Estimates for ideal, clean interfaces

Pm-3m LaPd3(100) on I4/mmm NbGa3(001) by ML-predicted r2SCAN+rVV10 → work of separation 3.49 J/m²
fcc Au (100) covered by rutile RuO2 (100) by ML-predicted r2SCAN+rVV10 → work of separation 1.03 J/m²
cubic CdSe (100) covered by tetragonal Ni3P (110) by ML-predicted r2SCAN+rVV10 (remark: this method failed a lab check: work of separation) → work of separation 1.01 J/m²
orthorhombic PbO (100) covered by monoclinic ZnSiO3 (100) by ML-predicted r2SCAN+rVV10 → work of separation 0.63 J/m²